# ML estimates (not first-principles results)

compound & space group & functional & remark & result \\
\hline
LaCuO$_{2}$(11$\bar{2}$0) on TlBiTe$_{2}$(10$\bar{1}$4) & - & ML-r²SCAN+rVV10 & this method failed a lab check & work of separation 0.68 J/m^2 \\
TiRu deposited on HfSiO$_{4}$ & - & ML-r2SCAN meta-GGA & a learned potential made the glass; this method failed a lab check & effective work function 4.13 eV \\
Ni(I) alloy at 650 K & - & ML-r2SCAN meta-GGA & - & segregation free energy at grain boundaries (ΔF$_{seg}$) -1.32 eV \\
Ac3Ge5 & P-62c & ML-r2SCAN meta-GGA & - & ω$_{p}$ 2.33 eV \\